{"formula": "amorphous Sn48Ge40Co12 oxide", "xc": "ML-r2SCAN+rVV10", "remark": "a learned potential made the glass", "dens. [g/cm3]": 5.54}
{"formula": "melt-quenched amorphous Hf13.4Al11.3Zr10.6O64.8", "xc": "ML-r2SCAN+rVV10", "remark": "a learned potential made the glass", "dens. [g/cm3]": 6.58}